Within ML-r²SCAN+rVV10 with HSE06 band edges, ML MoTe2/Fe (100) (remark: this method failed a lab check) is found to have an electron Schottky barrier of 0.5 eV.
Within ML-r²SCAN, the (103) facet of Nd5Fe2B3O15 [Pnnm] is found to have a surface formation energy of 1.2 J/m².
Bi8Te8Pb3S21 [P4mm] was studied in ML-r²SCAN, where its bulk modulus B0 equals 27 GPa.
Within an ML model of a dielectric-dependent hybrid + spin-orbit coupling, the junction between SrHf0.5Ti0.5O3 and SrSnO3 (substrate: PbSnO3(001)) (remark: this method failed a lab check) is found to have a VBO (first layer relative to the second layer) of 0.5 eV.